ML-r2SCAN gives the Sb3Si/a-HfO2 interface (remark: a learned potential made the glass; this method failed a lab check) a gate electrode EWF of 4.41 eV.
ML-r2SCAN predicts that the Cr/ZnSe(110) metal-semiconductor junction has an interfacial energy γ of 1.84 J m-2.